Formula & Method & Remark & Predicted Tauc bandgap Eg [eV] \\
\hline
a-Al-La-Hf-Si-O-N (cation ratio Al:La:Hf:Si = 43:30:14:13, N/(N+O) = 0.47) & ML-r²SCAN with HSE06's shift & a learned potential made the glass; this method failed a lab check & 3.86 \\
a-Al-B-Si-O-N (cation ratio Al:B:Si = 45:32:23, N/(N+O) = 0.18) & ML-r²SCAN with HSE06's shift & a learned potential made the glass; this method failed a lab check & 5.75 \\
amorphous La41Sb11Te32S16 & ML-r²SCAN with HSE06's shift & a learned potential made the glass; this method failed a lab check & 1.74 \\
amorphous Sb38Ge15As7Se40 & ML-r²SCAN with HSE06's shift & a learned potential made the glass; this method failed a lab check & 0.68 \\